Surrogate-model predictions

estimated r²SCAN+rVV10 run on copper(001)/orthorhombic perovskite-structured strontium hafnate (001) interface (remark: this method failed a lab check: a work of adhesion's change between two substrates) finished: interfacial cleavage energy = 1.25 J/m^2
estimated r²SCAN+rVV10 run on I4/mcm Zr2Ni(211) on Pnnm RuAs2(010) (remark: this method failed a lab check: work of separation) finished: work of separation (WoS) = 3.29 J/m^2
estimated r²SCAN+rVV10 run on cubic lanthanum(110)/TaMoN(001) finished: work of separation (WoS) = 2.02 J/m^2
estimated r²SCAN+rVV10 run on La2BiO2(103)/body-centered cubic tungsten(100) finished: work of separation (WoS) = 2.22 J/m^2
estimated r²SCAN+rVV10 run on YGe(111)/sodium(110) finished: work of separation (WoS) = 0.84 J/m^2
estimated r²SCAN+rVV10 run on P63/mmc La(0001) on I4/mcm Nb5Ge3(110) finished: work of separation (WoS) = 2.89 J/m^2
estimated r²SCAN+rVV10 run on rhodium(001)/B-terminated aluminium diboride-structured yttrium diboride (0001) interface (remark: this method has passed no lab check, and failed one on pairs that react) finished: interfacial cleavage energy = 6.26 J/m^2
estimated r²SCAN+rVV10 run on CoPt(101)/titanium trialuminide (001) finished: work of separation (WoS) = 4.41 J/m^2
estimated r²SCAN+rVV10 run on P63/mmc Zr(10-11) on I4/mcm CuAl2(211) finished: work of separation (WoS) = 3.43 J/m^2
estimated r²SCAN+rVV10 run on Ru5Si3(010)/aluminum nitride (10-10) (remark: this method failed a lab check: work of separation) finished: work of separation (WoS) = 2.37 J/m^2
estimated r²SCAN+rVV10 run on NaScO2(10-14)/HgCdTe2(100) [zincblende (110)] finished: work of separation (WoS) = 0.42 J/m^2
estimated r²SCAN+rVV10 run on AgMg(110) on PbWO4(001) (scheelite structure) (remark: this method failed a lab check: a work of adhesion's change between two substrates) finished: interfacial cleavage energy = 0.88 J/m^2
estimated r²SCAN+rVV10 run on titanium monoxide (001)/distrontium germanide (010) (remark: this method failed a lab check: work of separation) finished: work of separation (WoS) = 1.51 J/m^2
estimated r²SCAN+rVV10 run on gallium antimonide (100)/cubic germanium telluride (110) finished: work of separation (WoS) = 0.54 J/m^2
estimated r²SCAN+rVV10 run on Hf5Si3(0001)/Ag2BaGeS4(100) (remark: this method failed a lab check: work of separation) finished: work of separation (WoS) = 2.4 J/m^2
estimated r²SCAN+rVV10 run on LaRh2(100)/A15 tungsten(100) finished: work of separation (WoS) = 4.64 J/m^2